Crystal; Space group; Theory; Small-sphere absorption in water over the 400–700 nm range [μm²/μm³]
La3Al2CuSn3; P-62m, #189; ML-DFT-r2SCAN; 13
SrTi2InGe; P4/nmm, #129; ML-DFT-r2SCAN; 16
Sb5Pd4In4; I4/m, #87; ML-DFT-r2SCAN; 13
InSn5; P-1, #2; ML-DFT-r2SCAN; 4.8
BaIr3Cu2; P6/mmm, #191; ML-DFT-r2SCAN; 14
MgCuPd5; C222; ML-DFT-r2SCAN; 19
Y3Al8Pt; R-3m, #166; ML-DFT-r2SCAN; 12
ZrV4Zn5; P4/mmm; ML-DFT-r2SCAN; 12
Zr2NiGeCu2In2; P-4m2, #115; ML-DFT-r2SCAN; 13
InAlAu; F-43m, #216; ML-DFT-r2SCAN; 12
MgCo6P4; P-6m2, #187; ML-DFT-r2SCAN; 13
Zr16FeSn3P8; Fmm2, #42; ML-DFT-r2SCAN; 15
YIrC4; I4/mmm, #139; ML-DFT-r2SCAN; 25
OsTaRuPt; F-43m, #216; ML-DFT-r2SCAN; 7.6
NdNiPd2; Cmmm, #65; ML-DFT-r2SCAN; 14
Mg2HfIr4Ca; P4/mmm, #123; ML-DFT-r2SCAN; 20